crystal, space group, system, functional, remark, result
Zr₇₇Mo₁₆Ta₇ metallic glass, -, -, ML-r2SCAN meta-GGA, a learned potential made the glass; the modulus is about 15% above a fully relaxed glass's, Young's modulus 70 GPa
Si₁₋ₓGeₓ (x = 0.9375)/InₓGa₁₋ₓP (x = 0.3125) heterostructure (substrate: Ge(110)), -, -, ML-HSE06 with spin–orbit coupling, this method failed a lab check, electron barrier from the first layer into the second 0.28 eV
Pm-3m NdHg(110) on F-43m TiPtGe(110), -, -, ML-r2SCAN+rVV10 with HSE06 band edges, this method failed a lab check; 4f levels left out, electron barrier 0.88 eV
LaS(100) [Fm-3m]/AlGaAs₂(100) [P-4m2] [zincblende (110)] stack, -, -, ML-r2SCAN+rVV10 with HSE06 band edges, this method failed a lab check, electron barrier 1.03 eV
Pd₂ScSi, Fm-3m, "neutral Si vacancy, Si-rich", ML-r2SCAN meta-GGA, -, formation energy 1.35 eV
InTa3N6, R3, -, ML-r2SCAN meta-GGA, -, bulk modulus 250 GPa
MgAsTe₂Br(01-12) surface, R-3m, -, ML-r2SCAN+rVV10, -, ionization potential 5.37 eV
PdBi₂/ZnSe(110) Schottky contact, -, -, ML-r2SCAN with HSE06 band edges, this method failed a lab check, electron barrier 1.00 eV
MoNd₂Cs₂O₄F₆, Ama2, -, ML-r2SCAN meta-GGA, -, hole mass 6.0 m_e
PbZrP₂O₈, C2/m, -, ML-r2SCAN meta-GGA, -, predicted band gap 4.72 eV
AlAu₄Y₅(102) surface, P4/mmm, -, ML-r2SCAN+rVV10, -, surface energy 1.30 J/m²
potassium metatantalate(031) surface, Amm2, -, ML-r2SCAN meta-GGA, -, surface energy 1.11 J/m²
Mg₂LaPN₄(110) surface, I-42m, -, ML-r2SCAN meta-GGA, -, ionization potential 3.46 eV
Y on ZnO(000-1), -, -, ML-r2SCAN with HSE06 band edges, this method failed a lab check, electron barrier -0.06 eV
Ge₂SbI, R-3m, H interstitial defect, "an ML model of the study of a defect (r2SCAN+rVV10, against HSE06's band edges)", further charges may be stable, "defect's formation energy in mid-gap, under the growth that favours it 1.47 eV"
Rh₂Zn₂₆Al₆MgLa₂(010) surface, Pmmm, -, ML-r2SCAN meta-GGA, -, adsorption energy of H by r2SCAN -0.33 eV
Tc₂CrLiO₆, R3, -, ML-r2SCAN+U, without LO-TO splitting, highest zone-center phonon frequency 695 cm⁻¹
AlInSr₂O₅, Pbcn, Sr vacancy, ML-r2SCAN with HSE06 band edges, further charges may be stable, transition level above valence band (0/-1) 0.86 eV
Cu₃Te₂Se, Cmcm, -, ML-HSE06 hybrid DFT, -, predicted band gap 0.00 eV
a-(SiO₂)₀.₇₄(Na₂O)₀.₁₀₅(TiO₂)₀.₁₅₅, -, -, ML-r2SCAN+rVV10, a learned potential made the glass, formation energy -2.94 eV/atom
C₄H₄O₅N(01-1) surface, P-1, -, an ML model of the study of adsorption in HSE06+D4 (starting from r2SCAN's structures), -, adsorption energy of CO by HSE06+D4 -0.29 eV
Mg₂AsN₃, Cmc2₁, Li atom occupying an As lattice site, ML-HSE06 hybrid DFT, further charges may be stable, transition level above valence band (0/-1) 1.79 eV
PtTa₈, I4/mmm, -, ML-r2SCAN meta-GGA, -, shear modulus 78 GPa
ErNi3B2, P6/mmm, -, ML-r2SCAN meta-GGA, -, shear modulus 105 GPa